{"formula": "Ir3TcZn", "sg": "I4mm", "xc": "ML-r2SCAN", "shear modulus [GPa]": 148}
{"formula": "a-Al16.1La11.7Ta8.8O63.5", "xc": "ML-r2SCAN+rVV10", "remark": "a learned potential made the glass", "formation energy relative to the pure elements [eV/atom]": -3.39}